Values estimated by a neural network for materials that may not exist (not simulated directly)

| compound | method | remark | Young's modulus [GPa] |
|---|---|---|---|
| amorphous Si$_{0.51}$Zr$_{0.26}$Y$_{0.23}$O$_{0.809}$N$_{0.717}$ | ML-r2SCAN+rVV10 | a learned potential made the glass | 134 |